# Estimates from a network trained on simulations for known or invented materials (not simulated directly)

crystal  method  remark  E_form [eV per atom]
melt-quenched amorphous Ge–Te–S (34 at.% Ge, 54 at.% Te and 12 at.% S)  ML-r2SCAN+rVV10  a learned potential made the glass  0.00
melt-quenched amorphous La0.47Zr0.29Ti0.24Ox  ML-r2SCAN+rVV10  a learned potential made the glass  -3.67
melt-quenched amorphous Ge–Te–S (21 at.% Ge, 66 at.% Te and 13 at.% S)  ML-r2SCAN+rVV10  a learned potential made the glass  0.01
melt-quenched amorphous Zn0.43Sn0.3Al0.27Ox  ML-r2SCAN+rVV10  a learned potential made the glass  -2.09
melt-quenched amorphous ZrHfTiOx (Zr:Hf:Ti = 58:22:20)  ML-r2SCAN+rVV10  a learned potential made the glass  -3.61
melt-quenched amorphous Y0.38Al0.23Hf0.22Na0.17Ox  ML-r2SCAN+rVV10  a learned potential made the glass  -3.49
amorphous B66Si34 at 2.404 g/cm³  ML-r2SCAN+rVV10  a learned potential made the glass  0.29
a-Fe–Co–Si–B (32 at.% Fe, 29 at.% Co, 22 at.% Si and 17 at.% B)  ML-r2SCAN  a learned potential made the glass  -0.11